Estimates, from a fitted model

# ML-estimated band gap [eV]
Mo0.15V0.85Zn2BSe6: 1.50
EuHgBiSe4: 1.06
Ag2Bi2S2.85O0.15Cl2: 1.53
InAs0.74P0.26 (F-43m): 0.60
Zn3AgPS6: 2.86
RbPbBr1.46Cl1.54: 2.83
Cs3Sm(PS4)2: 3.20
Fe3P2K3O11: 2.44